These calculated values have been blurred a little, so none is exact

[approximate r²SCAN] aluminum oxide in R-3c, no. 167, V_Al-mediated Si_Al diffusion, corundum, q = -2: migration barrier (within the (0 0 1) plane) = 2.06 eV
[approximate HSE06] sphalerite (zinc sulphide), Al–Al complex (Al_Zn–Al_Zn): binding energy (positive if they attract) (Fermi level at mid-gap) = -0.56 eV
[approximate HSE06] silicon, Zn–C complex (Zn_Si–Cᵢ) (remark: Zn_Si–C_i can rearrange into a lower defect): binding energy (positive if they attract) (Zn_Si(-1) + C_i(0) → Zn_Si–C_i(-1)) = 1.38 eV
[approximate HSE06] β-Ga2O3 in C2/m, Fe on Ga's site next to Li on Ga's site: binding energy (positive if they attract) (Fe_Ga(+1) + Li_Ga(+1) → Fe_Ga–Li_Ga(+2)) = -0.04 eV
[approximate HSE06] germanium, Al–O complex (Al_Ge–Oᵢ): binding energy (positive if they attract) (Al_Ge(-1) + O_i(0) → Al_Ge–O_i(-1)) = 0.82 eV
[approximate r²SCAN] boron nitride in F-43m, no. 216, V_B-mediated Fe_B diffusion, zinc-blende, q = -3, unpaired electrons: 1: migration barrier (in all three dimensions) = 4.68 eV
[approximate r²SCAN] silicon carbide in P6₃mc, no. 186, S hopping between interstitial positions, 4H, q = 0: migration barrier (within the (0 0 1) plane) = 1.35 eV
[approximate HSE06] magnesia, Al–vacancy complex (Al_Mg–V_Mg): binding energy (positive if they attract) (Al_Mg(+1) + v_Mg(0) → Al_Mg–v_Mg(+1)) = 0.08 eV
[approximate HSE06] gallium(III) arsenide, C–Ga complex (C_As–Ga_As): transition level above valence band (-2/-3) = 1.1 eV
[approximate HSE06] indium(III) phosphide, Cd–Mg complex (Cd_In–Mg_In) (remark: the host may rearrange around Cd_In–Mg_In(0)): binding energy (positive if they attract) (between neutral defects) = -0.23 eV
[approximate HSE06] gallium antimonide, Be–Ga complex (Be_Ga–Ga_Sb) (remark: Ga_Sb(0) may not be converged): binding energy (positive if they attract) (Be_Ga(-1) + Ga_Sb(0) → Be_Ga–Ga_Sb(-1)) = 0.01 eV
[approximate HSE06] hafnium orthosilicate in I4₁/amd, no. 141, La–Si complex (La_Hf–Si_Hf) (remark: the host may rearrange around Si_Hf(+2)): binding energy (positive if they attract) (Fermi level at the valence band's top) = 0.5 eV
[approximate HSE06] zinc(II) oxide, Ga–N complex (Ga_Zn–N_O): binding energy (positive if they attract) (Ga_Zn(+1) + N_O(-1) → Ga_Zn–N_O(0)) = 1.26 eV
[approximate HSE06] sinoite (disilicon dinitride oxide), F–vacancy complex (F_O–V_N) (remark: F_O–v_N(0) can rearrange into a lower defect; F_O–v_N can rearrange into a lower defect): transition level above valence band (0/-1) = 4.68 eV
[approximate HSE06] zircon (ZrSiO₄), La–H complex (La_Zr–Hᵢ): binding energy (positive if they attract) (Fermi level at the host's own trapped electron's level) = 0.4 eV
[approximate HSE06] monoclinic zirconium dioxide in P2₁/c, no. 14, Ga–Mg complex (Ga_Zr–Mg_Zr) (remark: the host may rearrange around Ga_Zr–Mg_Zr(0); the host may rearrange around Ga_Zr–Mg_Zr(-1)): transition level above valence band (0/-1) = 0.17 eV
[approximate r²SCAN] BAs in F-43m, Ti migration by the interstitial mechanism, zinc-blende, charge +1, unpaired electrons: 3 (remark: If the spin changes on the way, to 1 unpaired electrons, the barrier in r2SCAN could be as low as 2.75 eV; If the spin changes on the way, to 1 unpaired electrons, the barrier in HSE06 could be as low as 2.76 eV): migration barrier (in all three dimensions) = 3.63 eV
[approximate HSE06] 2H-MoS2 in P63/mmc, P on S's site next to Ti on Mo's site: binding energy (positive if they attract) (Fermi level at mid-gap) = -1.03 eV
[approximate HSE06] diamond (carbon), Mg–H complex (Mg_C–Hᵢ) (remark: at or just beyond a band edge in HSE06): transition level above valence band (+2/+1) = -0.07 eV
[approximate HSE06] tetragonal germania, Ga–Si complex (Ga_Ge–Si_Ge): binding energy (positive if they attract) (Ga_Ge(0) + Si_Ge(0) + h⁺ → Ga_Ge–Si_Ge(+1)) = -0.03 eV
[approximate HSE06] gallium(III) nitride, Be–Zn complex (Be_Ga–Zn_Ga) (remark: the host may rearrange around Be_Ga–Zn_Ga(+1)): binding energy (positive if they attract) (Be_Ga(0) + Zn_Ga(0) + h⁺ → Be_Ga–Zn_Ga(+1)) = 0.92 eV
[approximate HSE06] 2H-WS2 in P63/mmc, Mo on W's site next to interstitial H: binding energy (positive if they attract) (Mo_W(0) + H_i(-1) → Mo_W–H_i(-1)) = 0.29 eV
[approximate r²SCAN] hafnia in Pca2₁, no. 29, H hopping between interstitial positions, polar orthorhombic, q = -1: migration barrier (along [1 0 0]) = 0.61 eV
[approximate HSE06] beta-silicon nitride in P6₃/m, no. 176, Hf–Si complex (Hf_Si–Si_N) (remark: Hf_Si–Si_N(+3) may not be converged): binding energy (positive if they attract) (Hf_Si(0) + Si_N(+2) + h⁺ → Hf_Si–Si_N(+3)) = 3.13 eV
[approximate HSE06] cuprite copper(I) oxide, Mg–Mg complex (Mg_Cu–Mg_Cu) (remark: the host may rearrange around Mg_Cu–Mg_Cu(0)): binding energy (positive if they attract) (Mg_Cu(0) + Mg_Cu(0) → Mg_Cu–Mg_Cu(0)) = 1.48 eV
[approximate r²SCAN] tantalum metal in Im-3m, no. 229, V_Ta-mediated Ti_Ta diffusion, bcc: migration barrier (in all three dimensions) = 0.7 eV
[approximate HSE06] aluminum nitride, Hf–vacancy complex (Hf_Al–V_Al) (remark: v_Al can rearrange into a lower defect): binding energy (positive if they attract) (between neutral defects) = 4.15 eV
[approximate HSE06] cubic yttria in Ia-3, no. 206, vacancy–H complex (V_Y–Hᵢ) (remark: the host may rearrange around v_Y–H_i(+1)): transition level above valence band (+1/-2) = 1.44 eV
[approximate HSE06] rhombohedral perovskite LAO, N–H complex (N_O–Hᵢ): binding energy (positive if they attract) (N_O(-1) + H_i(-1) → N_O–H_i(-2)) = -0.21 eV
[approximate HSE06] cadmium telluride, Br–vacancy complex (Br_Te–V_Cd): transition level above valence band (+1/-1) = -0.07 eV
[approximate HSE06] HfZrO4 in Pc, La on Zr's site next to Si on Hf's site, an ordered alloy: binding energy (positive if they attract) (between neutral defects) = 1.46 eV
[approximate HSE06] A-lanthana, vacancy–H complex (V_O–Hᵢ) (remark: the atom fills the vacancy): binding energy (positive if they attract) (v_O(+2) + H_i(-1) → v_O–H_i(+1)) = 1.35 eV